Surrogate-model predictions

With ML-r²SCAN+rVV10, we obtain for SiO2 (101) [P4_12_12] covered by DyH2 (111) [Fm-3m] (remark: this method failed a lab check: work of separation) an ideal work of separation (W_sep) of 2.45 J/m2.

With ML-r²SCAN+rVV10, we obtain for Na(110) on Nb2O5(100) (B-type pentoxide structure) (remark: this method failed a lab check: a work of adhesion's change between two substrates) a separation work of 1.37 J/m2.

Calculations on I41/amd Mo2N(100) on Pm-3m TlCl(110) with ML-r²SCAN+rVV10 (remark: this method failed a lab check: work of separation) yield an ideal work of separation (W_sep) of 0.96 J/m2.

Calculations on GaO2H (100) [Pnma] covered by ZrCoBi (110) [F-43m] with ML-r²SCAN+rVV10 yield an ideal work of separation (W_sep) of 0.7 J/m2.

With ML-r²SCAN+rVV10, we obtain for LaInO3 (100) [Pnma] covered by Cu3Sn (001) [Pmmn] (remark: this method failed a lab check: work of separation) an ideal work of separation (W_sep) of 1.22 J/m2.

Calculations on Si3N4 (10−10) (α-silicon nitride structure) covered by CuZn (110) with ML-r²SCAN+rVV10 (remark: this method failed its lab check) yield a separation work of 2.1 J/m2.

With ML-r²SCAN+rVV10, we obtain for KNdTe2 (10-14) [R-3m] covered by WB (001) [I4_1/amd] (remark: this method failed a lab check: work of separation) an ideal work of separation (W_sep) of 1.03 J/m2.

With ML-r²SCAN+rVV10, we obtain for CaSnO3 (001) [Pnma] covered by TaN (100) [Fm-3m] (remark: this method failed a lab check: work of separation) an ideal work of separation (W_sep) of 3.07 J/m2.

Calculations on TiB (210) [Pnma] covered by LaCd (100) [Pm-3m] with ML-r²SCAN+rVV10 yield an ideal work of separation (W_sep) of 2.57 J/m2.

Calculations on AlInAs2 (100) [P-4m2] [zincblende (110)] covered by LaB6 (111) [Pm-3m] with ML-r²SCAN+rVV10 (remark: this method failed a lab check: work of separation) yield an ideal work of separation (W_sep) of 0.77 J/m2.

With ML-r²SCAN+rVV10, we obtain for PtGe (101) [Pnma] covered by PtGe2 (110) [Pnnm] an ideal work of separation (W_sep) of 1.99 J/m2.

With ML-r²SCAN+rVV10, we obtain for BiVO4 (110) [C2/c] covered by CdCl2 (0001) [R-3m] an ideal work of separation (W_sep) of 0.25 J/m2.

Calculations on Im-3m Na(100) on Pnma PtGe(001) with ML-r²SCAN+rVV10 yield an ideal work of separation (W_sep) of 1.52 J/m2.

Calculations on Cd (10-10) [P6_3/mmc] covered by MoSi2 (101) [I4/mmm] with ML-r²SCAN+rVV10 yield an ideal work of separation (W_sep) of 1.72 J/m2.

With ML-r²SCAN+rVV10, we obtain for RuSi (100) [P2_13] covered by FeRh (100) [Pm-3m] (remark: this method failed a lab check: work of separation) an ideal work of separation (W_sep) of 4.24 J/m2.

Calculations on MgSc2S4 (110) [Fd-3m] covered by YIr2 (110) [Fd-3m] with ML-r²SCAN+rVV10 (remark: this method failed a lab check: work of separation) yield an ideal work of separation (W_sep) of 2.18 J/m2.

With ML-r²SCAN+rVV10, we obtain for LiI (100) [Fm-3m] covered by NbGe2 (0001) [P6_222] (remark: this method failed a lab check: work of separation) an ideal work of separation (W_sep) of 0.75 J/m2.

Calculations on TmAu (110) [Pm-3m] covered by YSi2 (001) [I4_1/amd] with ML-r²SCAN+rVV10 yield an ideal work of separation (W_sep) of 2.38 J/m2.

Calculations on Ti2AlC (0001) [P6_3/mmc] covered by TaSi2 (0001) [P6_422] with ML-r²SCAN+rVV10 yield an ideal work of separation (W_sep) of 4.9 J/m2.

With ML-r²SCAN+rVV10, we obtain for Ba4Sb2O (001) [I4/mmm] covered by Ba2ZrO4 (001) [I4/mmm] an ideal work of separation (W_sep) of 0.57 J/m2.

Calculations on Zn3Mo2O9 (001) [P2_1/m] covered by NbSe3 (10-1) [P2_1/m] with ML-r²SCAN+rVV10 (remark: this method failed a lab check: work of separation) yield an ideal work of separation (W_sep) of 0.28 J/m2.

With ML-r²SCAN+rVV10, we obtain for P4/nmm LaOCl(001) on R3m ZrCl2(0001) an ideal work of separation (W_sep) of 0.23 J/m2.

Calculations on Y3GaO6 (110) [Cmc2_1] covered by LaNi2 (110) [Fd-3m] with ML-r²SCAN+rVV10 (remark: this method failed a lab check: work of separation) yield an ideal work of separation (W_sep) of 1.79 J/m2.

Calculations on AlAs (110) [F-43m] covered by LaRu2 (110) [Fd-3m] with ML-r²SCAN+rVV10 (remark: this method failed a lab check: work of separation) yield an ideal work of separation (W_sep) of 2.19 J/m2.